Please note that all values here are machine-learned estimates of the indicated method's results, not actual calculations or measurements. Some random noise has been added.

Applied to Br on Ge's site next to Na on Ge's site in zinc-blende SiGe (F-43m, an ordered alloy), ML-predicted DFT-HSE06 gives the pair binding energy for neutral defects (energy released on pairing) as 3.1 eV.
Property: Eb (positive means attraction) for neutral defects; system: Bi on Ge's site next to interstitial S in zinc-blende SiGe (F-43m, an ordered alloy); ML-predicted DFT-HSE06 value: about 0.8 eV.
At the ML-predicted DFT-HSE06 level, the binding energy (positive if they attract) (between neutral defects) for Sn at a substitutional site paired with Ru at an interstitial site in Si is -0.2 eV.
According to ML-predicted DFT-HSE06, the E_b for neutral defects (energy cost of separating the pair) for Ga on Ge's site next to S on Ge's site in diamond-cubic Ge (Fd-3m) equals 1.5 eV.
ML-predicted DFT-HSE06 puts the vacancy-dopant cluster binding energy (amount by which the neutral cluster lies below all its isolated neutral parts) for the Al2SnV complex in diamond-cubic Ge (Fd-3m, no. 227) at 1.7 eV.
The short answer is that the ML-predicted DFT-HSE06 binding energy of the complex (neutral pair from neutral constituents, energy released on pairing) for a defect pair of cobalt on the silicon site and fluorine on the silicon site (Co_Si–F_Si) in zinc-blende Si₀.₅Ge₀.₅ (F-43m, cubic, an ordered alloy) is 1.0 eV.
